# Learned estimates of DFT results for materials that may not exist

Within ML-r2SCAN, tetragonal Ce$_3$Ni$_6$Pd$_2$Pt in No. 123 is found to have a plasma frequency along the direction where it is highest of 2.16 eV.

tetragonal CuPt$_4$Zn$_4$ in No. 139 was studied in ML-r2SCAN, where its plasma frequency along the direction where it is highest equals 7.59 eV.

Within ML-r2SCAN, Ca3TbTi3GaNi31 in P-3m1 is found to have a plasma frequency along the direction where it is highest of 2.68 eV.

Within ML-r2SCAN, Sc6AlTePd2Ru in Cm is found to have a plasma frequency along the direction where it is highest of 2.63 eV.

Within ML-r²SCAN+rVV10, rhombohedral Cs$_3$Y$_4$Sc$_2$Te$_6$S$_3$ in No. 166 is found to have a plasma frequency along the direction where it is highest of 2.62 eV.

Within ML-r2SCAN, tetragonal Nb$_2$Pd$_9$Cu in No. 123 is found to have a plasma frequency along the direction where it is highest of 3.12 eV.

Ba2Sn3Te2 in C2/m was studied in ML-r²SCAN+rVV10, where its plasma frequency along the direction where it is highest equals 3.21 eV.

Within ML-r2SCAN, orthorhombic Mg$_5$Al$_2$Ag in No. 55 is found to have a plasma frequency along the direction where it is highest of 6.53 eV.

Within ML-r2SCAN, Ti2Mn2InRu3Au5 in P1 is found to have a plasma frequency along the direction where it is highest of 2.85 eV.

HfGeS2 in R-3m was studied in ML-r2SCAN, where its plasma frequency along the direction where it is highest equals 5.59 eV.

NiCr4Ir5 in P4/mmm was studied in ML-r2SCAN, where its plasma frequency along the direction where it is highest equals 5.64 eV.

Fe2LaMg3 in Cmmm was studied in ML-r2SCAN, where its plasma frequency along the direction where it is highest equals 2.98 eV.

Within ML-r2SCAN, Ti5Pt4Ga in P4/mmm is found to have a plasma frequency along the direction where it is highest of 4.76 eV.

Within ML-r2SCAN, Ag13Ga5 in Pm is found to have a plasma frequency along the direction where it is highest of 6.34 eV.

Within ML-r2SCAN, rhombohedral LaFe$_{12}$B$_6$ in No. 166 is found to have a plasma frequency along the direction where it is highest of 3.22 eV.

Within ML-r2SCAN, orthorhombic Mn$_3$Zn$_3$NiAg$_4$Au$_5$ in No. 65 is found to have a plasma frequency along the direction where it is highest of 5.70 eV.